Surrogate-model predictions

Formula, Case, Method, Remark, Transition level above valence band (+2/+1) [eV]
corundum (alumina), defect pair of the F interstitial and the Cu interstitial, surrogate HSE06, shallow levels aren't counted, 1.35